Machine-learning estimates, not calculations

When cubic CuI(100) grown on tetragonal AgGaSe2(101) is calculated with surrogate r2SCAN+rVV10, the work of separation is 0.39 J/m².
We ran surrogate r2SCAN+rVV10 on P6/mmm TaB2(0001) on P-3m1 CaI2(0001) (remark: this method failed a lab check: work of separation) and found that its work of separation is 0.41 J/m².